Neural-network predictions for possibly hypothetical materials.

At the ML-r2SCAN+rVV10 with HSE06 band edges level, P6322 CaTa4O11(11-20) on P4/n SrBr2(001) shows a VBO (CaTa4O11 relative to SrBr2) of -0.84 eV.

At the ML-r²SCAN level, the W3Ru/a-Al2O3 interface, with 7 interfacial O atoms per nm² (remark: a learned potential made the glass; this method failed a lab check) shows a Φ_m,eff of 4.99 eV.

At the ML-r²SCAN level, the FeTi/a-HfO2 interface, with 2 interfacial O atoms per nm² (remark: a learned potential made the glass; this method failed a lab check) shows a Φ_m,eff of 3.71 eV.

According to ML-r2SCAN+rVV10, ML phosphorene contacted by vanadium diselenide has a W_ad (unrelaxed) of 0.32 J/m².

At the ML model of the study of a defect (r2SCAN+rVV10, against HSE06's band edges) level, a H interstitial defect (H_{i}) in Nb3Sb2Te5 (space group #217) (remark: further charges may be stable) shows a defect formation energy E_f (E_F at midgap, most favorable chemical potentials) of 1.51 eV.

At the ML-r2SCAN+rVV10 level, ML antimonene contacted by AuIn2(111) shows a W_ad (unrelaxed) of 0.55 J/m².

According to an ML model of a dielectric-dependent hybrid+SOC, Y0.5Bi0.5InO3/Ba0.5Sr0.5TiO3 on KTa0.25Nb0.75O3(001) (remark: this method failed a lab check) has a CBO (Ba0.5Sr0.5TiO3 relative to Y0.5Bi0.5InO3) of -1.48 eV.

According to ML-r²SCAN, the YRh5/N-terminated diamond(111) metal-semiconductor junction has an interface energy of 4.00 J/m².

According to ML-r2SCAN+rVV10 with HSE06 band edges, cubic lithium sulfide (110)/trigonal selenium(10-10) has a VBO (Li2S relative to Se) of -0.73 eV.

According to ML-r²SCAN, the Mg-Ni-Ag compound Mg5NiAg2 (space group #55) has an ω_p of 5.99 eV.

According to ML-r²SCAN, amorphous SiO2/HfO2 with a mixed-oxide dipole layer (50% Ce, 50% Y) (remark: a learned potential made the glass; this method failed a lab check; the HfO2 is largely crystalline) has a ΔVt of -0.450 V.

According to ML-r²SCAN, CuSi2P3 (space group #9) has a static dielectric constant of 13.9.

At the ML-r²SCAN level, Si4Pt4Ga (space group #139) shows an ω_p of 4.60 eV.

According to ML-r2SCAN+rVV10 with HSE06 band edges, P63/mmc Er(0001) on Ia-3 Y2O3(110) (remark: this method failed a lab check; 4f levels left out) has an E_c − E_F at the interface of 0.90 eV.

At the ML-r2SCAN+rVV10 with HSE06 band edges level, ML bismuth telluride contacted by palladium(100) (remark: this method failed a lab check) shows an E_c − E_F at the interface of -0.38 eV.

According to ML-r2SCAN+rVV10, Al-terminated Ti2AlC(0001) covered by bismuth(0001) (remark: this method failed a lab check) has a work of separation of 0.77 J/m².

At the ML-r²SCAN level, amorphous Fe48Hf22B30 (remark: a learned potential made the glass) shows a material density of 9.73 g cm⁻³.

At the ML-r²SCAN level, MoGe2N4 (space group R3m) shows a bulk elastic modulus of 95 GPa.

At the ML-r²SCAN level, crystalline BaCrC2 on amorphous Al2O3 with 7 O/nm² between them (remark: a learned potential made the glass) shows a W_sep (unrelaxed) of 2.02 J/m².

According to an ML model of a dielectric-dependent hybrid+SOC, the interface of β-Ga2O3 with β-Al1.25Ga0.75O3 grown on β-Ga2O3(−201) (remark: this method failed a lab check) has a VBO (β-Ga2O3 relative to β-Al1.25Ga0.75O3) of 0.27 eV.

According to ML-r²SCAN, the neutral Y vacancy (V_{Y}) in YAlCO (space group #186) (Y-rich limit) has a ΔE_f of 7.77 eV.

According to ML-r2SCAN+rVV10, Ti2CuTe2WF24 (space group #148) has a predicted E_g of 1.26 eV.

At the ML-r²SCAN level, the neutral N vacancy (V_{N}) in K2MnCr6MoN12 (space group #1) (N-rich limit) shows a ΔE_f of 0.87 eV.

According to ML-r2SCAN with HSE06 band edges, the Gd vacancy (V_{Gd}) in CaGdSiO4F (space group #15) (Δμ at the growth limit of lowest defect ΔH_f) (remark: further charges may be stable) has a defect formation enthalpy with the Fermi energy at midgap of 1.13 eV.

At the ML-HSE06 level, the (10-10) surface of CaPu2O6 (space group P63/mcm) (from the bulk band edges) shows an ionisation energy of 6.90 eV.

According to ML-GGA-PBEsol, the Ti-Cu-Rh-W compound Ti2Cu10Rh5W3 (space group #225) has a formation enthalpy of -0.08 eV atom⁻¹.

According to ML-r²SCAN, the copper(II) sulfide/SiGe(110) metal-semiconductor junction has an interface energy of 0.25 J/m².

At the ML-r2SCAN+rVV10 level, RbMg2Zn2As3 (space group R-3m) shows an effective mass of electrons of 0.157 m0.

According to ML-r2SCAN+rVV10 with HSE06 band edges, yttrium orthosilicate (−111) covered by Pt3Sn(111) has an E_c − E_F at the interface of 3.65 eV.

At the ML-r2SCAN+rVV10 level, amorphous Ge48Se20Te32 (remark: a learned potential made the glass) shows a Young's modulus (Y) of 28.4 GPa.

According to ML-r²SCAN, Ti6CN (space group #163) (remark: without LO-TO splitting) has a highest phonon wavenumber at q = 0 (without LO–TO splitting) of 633 1/cm.

At the ML-GGA-PBEsol level, Cu24Mn7Se (space group Imm2) shows a predicted E_g of 0.00 eV.